A fitted model's guesses for real and hypothetical materials

the SiO2(101) [I-42d]/orthorhombic Rb2S3(010) interface was studied in ML-r²SCAN+rVV10 with HSE06 band edges, where its VBO (SiO2 relative to Rb2S3) equals -4.1 eV.
Within ML-r²SCAN+rVV10, BaTl4Se7 (Pc) is found to have a valence-band hole effective mass of 1.1 m_0.
Within ML-r²SCAN with HSE06 band edges, Sn-site Ca in Ag2SnGeS4 (Pmn2_1) (remark: further charges may be stable) is found to have a (1+/0) charge transition level above the VBM of 0.1 eV.
Within ML-DFT-r2SCAN, Mg56NbV3Bi4 (P-3m1) is found to have a shear modulus G of 24 GPa.
Within ML-DFT-r2SCAN, Pd3Y2O2 (R-3m) is found to have a resistivity ρ at 300 K of 34 μΩ·cm.
The (210) facet of LiPd2Sn (Fm-3m) was studied in ML-DFT-r2SCAN, where its surface energy per unit area equals 1.1 J/m^2.
Rh(111) bonded to TaSi2(11−21) was studied in ML-r²SCAN+rVV10 (remark: this method failed a lab check), where its work of separation (WoS) equals 5.1 J/m^2.
Within ML-DFT-HSE06, the (100) surface of Ca3TaAs3O12 (C2221) (from the bulk band edges) is found to have an ionisation energy of 7.0 eV.
Mn3CuO4 (C2/m) was studied in ML-r²SCAN+U, where its shear modulus G equals 49 GPa.
Na2Sc5Ti4N11 (Imm2) was studied in ML-DFT-r2SCAN, where its shear modulus G equals 118 GPa.
Bi2ScYO6 (P2_1/c) was studied in ML-DFT-r2SCAN (remark: without LO-TO splitting), where its highest Γ-point phonon frequency equals 614 1/cm.
Within ML-r²SCAN+rVV10, Ce(111) on TaC(001) (rock salt structure) (remark: this method failed a lab check) is found to have a work of separation (WoS) of 2.7 J/m^2.